| Compound | Space group | Functional | Reflectance at the dip minimum [%] |
|---|---|---|---|
| Sc2CuN | No. 63 | ML-r2SCAN | 36.1 |
| CsNi4Mn | No. 99 | ML-r2SCAN | 47.7 |
| Zr3ScPd4 | No. 166 | ML-r2SCAN | 23.3 |
| Nb4Al3InAu4O4 | Pm | ML-r2SCAN | 45.4 |
| Ta3Ti31S38 | No. 8 | ML-r2SCAN+rVV10 | 35.4 |
| Ba2MgPt3Ge4 | No. 115 | ML-r2SCAN | 32.9 |
| Zr5In2Bi2 | No. 64 | ML-r2SCAN | 40.6 |
| Zr4GaGe | No. 97 | ML-r2SCAN | 45.1 |
| Mg5CuSiAg5 | No. 194 | ML-r2SCAN | 68.8 |
| Sr3Pt3Zn2 | No. 63 | ML-r2SCAN | 42.5 |
| Sr2Pd3P | Pmm2 | ML-r2SCAN | 40.8 |
| Dy2InHg2 | I4/mmm | ML-r2SCAN | 50.8 |
| Sr5Hf5Ni2Pt3 | No. 123 | ML-r2SCAN | 37.9 |
| CaSb2Pd4 | No. 139 | ML-r2SCAN | 40.7 |
| Li6Zn4In5 | No. 63 | ML-r2SCAN | 58.3 |
| CaRhGe | No. 129 | ML-r2SCAN+rVV10 | 36.7 |